Estimates for ideal, clean interfaces

Task: estimate the ML-r²SCAN+rVV10 result for cubic CoSi(111) on trigonal HfTe$_2$(0001).
Answer: work of separation 1.2 J/m²